Machine-learning estimates, not calculations

monoclinic Y2Si2O7 (110) on orthorhombic Ag3PS4 (100) was studied in ML-predicted r²SCAN+rVV10, where its ideal work of separation equals 0.59 J/m2.

Within ML-predicted r²SCAN+rVV10, orthorhombic BaPd (111) on cubic Yb (100) is found to have an ideal work of separation of 1.52 J/m2.

Within ML-predicted r²SCAN+rVV10, Ce (111) on a BaWO4 (101) substrate (remark: this method failed a lab check: a work of adhesion's change between two substrates) is found to have an ideal work of separation of 0.84 J/m2.

Chevrel-phase Mo3Te4 (10-11) on cubic SnTe (100) was studied in ML-predicted r²SCAN+rVV10 (remark: this method failed a lab check: work of separation), where its ideal work of separation equals 0.46 J/m2.

trigonal GaPO4 (0001) on rhombohedral ZnSnF6 (01-12) was studied in ML-predicted r²SCAN+rVV10, where its ideal work of separation equals 0.85 J/m2.

cubic YIr2 (110) on zinc-blende BN (110) was studied in ML-predicted r²SCAN+rVV10 (remark: this method failed a lab check: work of separation), where its ideal work of separation equals 2.22 J/m2.

tetragonal Pt3Ge (101) on MAX-phase Ti2GaN (0001) was studied in ML-predicted r²SCAN+rVV10, where its ideal work of separation equals 5.24 J/m2.

Within ML-predicted r²SCAN+rVV10, cubic MgAu (100) on orthorhombic Sr3GeO (010) (remark: this method failed a lab check: work of separation) is found to have an ideal work of separation of 1.21 J/m2.